Output of a DFT surrogate for real and hypothetical materials (not first-principles results).

Na4Be3(PO4)3Cl (P-43n), T/K = 300 by ML-DFT (r2SCAN) → C_V/V 2.04 MJ/(m³ K)
CsPaOSe2 (P21/m), T/K = 300 by ML-r²SCAN+rVV10 → C_V/V 1.20 MJ/(m³ K)
gillespite-type BaCrSi4O10, T/K = 300 by ML-r²SCAN+U → C_V/V 1.86 MJ/(m³ K)
AgCdInF6 (P-31c), T/K = 300 by ML-DFT (r2SCAN) → C_V/V 2.32 MJ/(m³ K)
Zn3In2O6 (R3), T/K = 300 by ML-r²SCAN+rVV10 → C_V/V 2.65 MJ/(m³ K)
Li3Ca2IrO6 (C2/m), T/K = 300 by ML-r²SCAN+U → C_V/V 3.01 MJ/(m³ K)
Ce3PtAlS7 (P63), T/K = 300 by ML-DFT (r2SCAN) → C_V/V 1.65 MJ/(m³ K)
Cs2Mg3S4 (Ibam), at 300 K by ML-r²SCAN+rVV10 → C_V/V 1.37 MJ/(m³ K)
SrPoO3 (P21/c), T/K = 300 by ML-DFT (r2SCAN) → C_V/V 2.15 MJ/(m³ K)
RbAcNb2O7 (P4/mmm), T/K = 300 by ML-r²SCAN+U → C_V/V 2.14 MJ/(m³ K)
Sr7Zn4Os2O15 (P1), T/K = 300 by ML-DFT (r2SCAN) → C_V/V 2.48 MJ/(m³ K)
Sr2OS (Cmc21), T/K = 300 by ML-DFT (r2SCAN) → C_V/V 1.59 MJ/(m³ K)